# Output of a DFT surrogate for materials that may not exist

ML-r2SCAN meta-GGA run on CsK(OH)₂ in I4/m, No. 87 finished: m*_DOS (electrons) = 0.45 m_0
ML-HSE06 hybrid DFT run on Ba₂Cu₂O₃ in C2/m, No. 12 finished: predicted band gap with SOC = 3.36 eV
ML-r²SCAN+rVV10 run on SrGaAsO in P6₃mc, No. 186 finished: cohesive energy with SOC = 4.49 eV/atom
ML-r2SCAN meta-GGA run on Si28H28N2O4 in P-1 finished: non-SOC r2SCAN band gap = 1.63 eV
ML-r2SCAN meta-GGA run on Nb₄MnRh in P2/m, No. 10 finished: solar absorptance of an opaque sample = 32.6 %
ML-r2SCAN meta-GGA run on LaV in Pnma, No. 62 finished: total magnetic moment per atom = 0.000 μB per atom
ML-r2SCAN meta-GGA run on CaMgO2 in Fd-3m finished: birefringence = 0.000
ML-r²SCAN+rVV10 run on BaSr₃Ta₂Al₂O₁₂ in P-3m1, No. 164 finished: stiffness matrix element C12 = 108 GPa